Properties predicted by machine learning for known or invented materials (not first-principles results).

ML-r2SCAN+rVV10 run on CH3N4AgO2 (P21/c, monoclinic) finished: transverse contraction ratio = 0.341
ML-r2SCAN+rVV10 run on silver gallium selenide (AgGaSe2) (I-42d, tetragonal) finished: highest zone-centre LO frequency = 268 cm-1
ML-r2SCAN+U run on Ca2Mn3As3O14 (P21, monoclinic) finished: transverse sound velocity = 3.18 km/s
ML-DFT (r2SCAN) run on GaRh14Si17 (Pm) finished: mean atomic volume = 14.0 Å^3/atom
ML-r2SCAN+rVV10 run on CsHf6Si10Te2 (P-4m2, tetragonal) finished: universal elastic anisotropy index = 1.08
ML-r2SCAN + SOC run on Sr2TeSe (P4/mmm, tetragonal) finished: conduction-band spin-splitting coefficient α = 0.0000 eV Å
ML-r2SCAN shifted to the HSE06 gap run on Gd2WO6 (P2/c, monoclinic) finished: static refractive index n(0) = 2.14
ML-r2SCAN+rVV10 run on La8AsSe3S4 (R-3m, rhombohedral) finished: hyperbolic window width = 0.000 eV